| Formula | Functional | Shortest interatomic distance across the interface [Å] |
|---|---|---|
| AlB$_2$ (10$\bar{1}$2) [P6/mmm]/YOF (0001) [R$\bar{3}$m] | ML-r2SCAN+rVV10 | 1.89 |
| W$_2$C (010) [Pbcn]/SiC (110) [F$\bar{4}$3m] | ML-r2SCAN+rVV10 | 1.81 |
| Fm-3m CaS(100) on P4/nmm Bi2OS2(001) | ML-r2SCAN+rVV10 | 3.09 |
| RbYS$_2$ (11$\bar{2}$0) [R$\bar{3}$m]/Si$_3$N$_4$ (10$\bar{1}$0) [P31c] | ML-r2SCAN+rVV10 | 2.08 |
| Sr$_2$Ge (001) [Pnma]/Co$_2$FeAl (111) [Fm$\bar{3}$m], lattice match 2 | ML-r2SCAN+rVV10 | 2.40 |
| NbB (001) [Cmcm]/Cu$_{15}$Si$_4$ (110) [I$\bar{4}$3d] | ML-r2SCAN+rVV10 | 1.96 |
| Dy (0001) [P6$_3$/mmc]/Hf$_2$S (0001) [P6$_3$/mmc] | ML-r2SCAN+rVV10 | 2.87 |
| GeAsSe (001) [Pnna]/RbTmS$_2$ (10$\bar{1}$4) [R$\bar{3}$m] | ML-r2SCAN+rVV10 | 3.27 |
| WN (0001) [P$\bar{6}$m2]/BN (0001) [P6$_3$/mmc] | ML-r2SCAN+rVV10 | 2.61 |
| W$_5$Si$_3$ (101) [I4/mcm]/SiO$_2$ (10$\bar{1}$0) [P3$_2$21] | ML-r2SCAN+rVV10 | 1.85 |
| MgCl$_2$ (0001) [P$\bar{3}$m1]/CaWO$_4$ (001) [I4$_1$/a] | ML-r2SCAN+rVV10 | 3.11 |
| Li$_3$Sb (100) [Fm$\bar{3}$m]/NbGa$_3$ (112) [I4/mmm] | ML-r2SCAN+rVV10 | 2.58 |
| P6/mmm SrPd5(11-21) on C2/m Ni3Sn4(20-1) | ML-r2SCAN+rVV10 | 2.45 |
| tetragonal SmSF(001)/tetragonal K2PtCl4(201) interface, fit 2 | ML-r2SCAN+rVV10 | 3.05 |
| P63/mmc Zr(0001) on Fddd Ag2SO4(011) | ML-r2SCAN+rVV10 | 2.16 |
| TeO$_2$ (110) [P4$_1$2$_1$2]/ZnSe (110) [F$\bar{4}$3m] | ML-r2SCAN+rVV10 | 1.99 |
| LaS (100) [Fm$\bar{3}$m]/SrS (100) [Fm$\bar{3}$m] | ML-r2SCAN+rVV10 | 3.05 |
| Cmce Ba2PdF6(100) on Fm-3m SrS(100) | ML-r2SCAN+rVV10 | 2.41 |
| P63/mmc Zn(0001) on R-3m PdCoO2(01-12) | ML-r2SCAN+rVV10 | 2.01 |
| RbTmS$_2$ (10$\bar{1}$4) [R$\bar{3}$m]/Zr$_3$GeO$_8$ (101) [I$\bar{4}$2m] | ML-r2SCAN+rVV10 | 2.18 |
| Pbcm CaNb2O4(100) on I4/mmm HfH2(101) | ML-r2SCAN+rVV10 | 2.06 |
| Cmc21 BaMgF4(010) on Pn-3m Cu2O(111) | ML-r2SCAN+rVV10 | 1.98 |
| R-3m NaTmS2(10-14) on I-42m Cu2CdSnS4(001) | ML-r2SCAN+rVV10 | 2.33 |
| Y$_4$C$_5$ (110) [Pbam]/NbAs (001) [I4$_1$md] | ML-r2SCAN+rVV10 | 2.14 |
| AgInS$_2$ (101) [I$\bar{4}$2d]/BeTe (110) [F$\bar{4}$3m] | ML-r2SCAN+rVV10 | 2.01 |
| Pt$_2$Si (112) [I4/mmm]/Mg (10$\bar{1}$0) [P6$_3$/mmc], lattice match 2 | ML-r2SCAN+rVV10 | 2.56 |
| Pt (100) [Fm$\bar{3}$m]/Ba$_2$ZnO$_3$ (010) [C2/c] | ML-r2SCAN+rVV10 | 2.17 |
| TaSe$_3$ (10$\bar{1}$) [P2$_1$/m]/BiOF (001) [P4/nmm] | ML-r2SCAN+rVV10 | 2.81 |
| PtIn$_2$ (111) [Fm$\bar{3}$m]/RbI (100) [Fm$\bar{3}$m] | ML-r2SCAN+rVV10 | 3.21 |
| HfS$_2$ (0001) [P$\bar{3}$m1]/GaAs (111)A [F$\bar{4}$3m], lattice match 2 | ML-r2SCAN+rVV10 | 2.61 |
| MgCl$_2$ (0001) [P$\bar{3}$m1]/CsPbCl$_3$ (100) [Pm$\bar{3}$m] | ML-r2SCAN+rVV10 | 3.48 |
| In (101) [I4/mmm]/BaS (100) [Fm$\bar{3}$m] | ML-r2SCAN+rVV10 | 2.79 |